Compound & Theory & Remark & Estimated Tauc gap [eV] \\
\hline
amorphous GeAsSe (atomic ratio Ge:As:Se = 20:28:52) & ML-r2SCAN with HSE06's shift & a learned potential made the glass; this method failed a lab check & 1.42 \\
amorphous SbTeSe (atomic ratio Sb:Te:Se = 11:15:74) & ML-r2SCAN with HSE06's shift & a learned potential made the glass; this method failed a lab check & 1.00 \\
amorphous Ba–Zr–Mg–O (21.8 at.% Ba, 12.7 at.% Zr, 9.2 at.% Mg and 56.3 at.% O) & ML-r2SCAN with HSE06's shift & a learned potential made the glass; this method failed a lab check & 4.82 \\
amorphous Zr64Y36 oxynitride with 42% N & ML-r2SCAN with HSE06's shift & a learned potential made the glass; this method failed a lab check & 3.20 \\
amorphous Al$_{2}$PSe$_{7}$ & ML-r2SCAN with HSE06's shift & a learned potential made the glass; this method failed a lab check & 1.64 \\
amorphous Fe86Si14 oxide & ML-r2SCAN with HSE06's shift & a learned potential made the glass; this method failed a lab check & 3.95 \\
amorphous Fe52La29Nb19 oxide & ML-r2SCAN with HSE06's shift & a learned potential made the glass; this method failed a lab check & 4.19 \\
amorphous Ti–Si–O–N (36.4 at.% Ti, 3.6 at.% Si, 19.8 at.% O and 40.2 at.% N) & ML-r2SCAN with HSE06's shift & a learned potential made the glass; this method failed a lab check & 2.83 \\
amorphous Ti43Ta22Sn20Si15 oxide & ML-r2SCAN with HSE06's shift & a learned potential made the glass; this method failed a lab check & 4.18 \\
amorphous ZnTeS (atomic ratio Zn:Te:S = 4:10:86) & ML-r2SCAN with HSE06's shift & a learned potential made the glass; this method failed a lab check & 1.71 \\
amorphous Bi60Si29Li11 oxide & ML-r2SCAN with HSE06's shift & a learned potential made the glass; this method failed a lab check & 3.67 \\
amorphous Al–Ti–Si–O (15.8 at.% Al, 14.4 at.% Ti, 5.8 at.% Si and 64 at.% O) & ML-r2SCAN with HSE06's shift & a learned potential made the glass; this method failed a lab check & 4.31 \\
amorphous Si22In28Te50 & ML-r2SCAN with HSE06's shift & a learned potential made the glass; this method failed a lab check & 0.75 \\
amorphous Zr10Te42S48 & ML-r2SCAN with HSE06's shift & a learned potential made the glass; this method failed a lab check & 0.80 \\
amorphous Sr–Ti–Ta–O (21.9 at.% Sr, 12.7 at.% Ti, 5.2 at.% Ta and 60.2 at.% O) & ML-r2SCAN with HSE06's shift & a learned potential made the glass; this method failed a lab check & 4.77 \\
amorphous Ti30S40Te25Se5 & ML-r2SCAN with HSE06's shift & a learned potential made the glass; this method failed a lab check & 1.35 \\